Estimated by a model fitted to DFT

4H-SiC in P63mc, single Ag atom replacing Si in the first coordination shell of an interstitial H atom | ML-HSE06 (remark: shallow levels aren't counted) | ε(0/-1) above the valence band maximum 1.1 eV
hexagonal BN, complex of a Br_N substitution and interstitial lithium | ML-predicted HSE06 | binding energy (positive if they attract) (between neutral defects) 1.38 eV
rutile SnO2, diffusing Pd interstitials in charge state +4 | ML-r2SCAN | migration barrier 1.49 eV
wurtzite AlN in P63mc, Re_Al-N_i pair | surrogate HSE06 (remark: shallow levels aren't counted) | transition level for +3/+2 relative to the VBM 0.39 eV
rutile GeO2, Fe replacing a Ge atom beside F substituting for O | estimated HSE06 | binding energy when E_F lies at the conduction band's bottom 0.69 eV
fluorite-type CoSi2, P_Co–V_Co complex | surrogate r2SCAN | hopping barrier for long-range diffusion 3 eV
zinc-blende GaSb, Si_Ga with a neighbouring V_Ga, q = +2 | surrogate HSE06 | energy barrier for diffusion (excluding formation) 2 eV
polar orthorhombic HfO2, Sn_Hf-Ti_Hf complex | ML-HSE06 | defect-pair binding energy for Sn_Hf(0) + Ti_Hf(-1) → Sn_Hf–Ti_Hf(-1) 0.08 eV
diamond, Hf on C's site next to interstitial C | ML-estimated HSE06 | binding energy associated with Hf_C(0) + C_i(+1) → Hf_C–C_i(+1) 2.5 eV
α-Al2O3, scandium replacing an aluminum atom beside iron replacing an aluminum atom | estimated HSE06 (remark: shallow levels aren't counted) | +1/0 ionization level above the VBM 1.21 eV
silicon, germanium atom occupying a silicon site paired with a Cl_i interstitial | estimated HSE06 | binding energy of the pair in charge state 0 -0.05 eV
alpha-quartz SiO2 in P3221, Zn_Si-Li_i complex | estimated HSE06 (remark: shallow levels aren't counted) | ε(0/-1) above the valence band maximum 1.64 eV
In0.5Ga0.5As, with In and Ga in alternate (001) planes (the real alloy is mostly random), complex of an I_As substitution and a S_As substitution | surrogate HSE06 (remark: shallow levels aren't counted) | ε(+3/+1) above the valence band maximum 0.49 eV
zinc-blende GaP, one Na atom in place of a host Ga atom directly beside an empty Ga lattice site | ML-estimated HSE06 | reaction energy gain for Na_Ga(-2) + v_Ga(-1) → Na_Ga–v_Ga(-3) 0.15 eV
monoclinic ZrO2, In_Zr substitution beside gallium in place of one zirconium atom | ML-estimated HSE06 | binding energy (positive if they attract) (Ga_Zr(-1) + In_Zr(-1) → Ga_Zr–In_Zr(-2)) -0.02 eV
β-Ga2O3, complex of C in place of one O atom and Fe in place of one Ga atom | ML-predicted HSE06 (remark: shallow levels aren't counted) | +4/+3 charge-state transition energy above the VBM 1.66 eV
beta-Si3N4, Be_Si substitutional defect and a vacancy left by a missing Si atom on neighbouring sites | ML-predicted HSE06 (remark: shallow levels aren't counted) | transition level for -4/-5 relative to the VBM 3.7 eV
HfZrO4 in Pc, F_O substitutional defect and Na at a site normally held by Hf side by side, an ordered alloy | estimated HSE06 | binding energy for E_F pinned at mid-gap 1.12 eV
germanium, In on Ge's site next to Mg on Ge's site | ML-predicted HSE06 (remark: shallow levels aren't counted) | -1/-2 transition level relative to the CBM (downward) 0.41 eV
α-GaN, Cd replacing a Ga atom next to Zn substituting for Ga | estimated HSE06 | fixed-charge binding energy for Cd_Ga(0) + Zn_Ga(0) → Cd_Ga–Zn_Ga(0) 0.36 eV
AlAs, interstitial W atoms [+1], zinc-blende | ML-estimated r2SCAN | migration barrier 1.49 eV
bulk 2H-MoS2, substitutional Cl on the S site with the Zn-on-Mo substitution as its nearest neighbour | estimated HSE06 | complex binding energy, Cl_S(+1) + Zn_Mo(-2) → Cl_S–Zn_Mo(-1) 1.59 eV
CaF2 in Fm-3m, Nb migration by the interstitial mechanism, fluorite-type, charge +5 | surrogate r2SCAN | kinetic barrier to long-range diffusion 2.75 eV
ZnTe, vacancy-assisted As on Te sites (with V_Te) in charge state +2, zinc-blende | ML-predicted r2SCAN | rate-limiting migration barrier 1.36 eV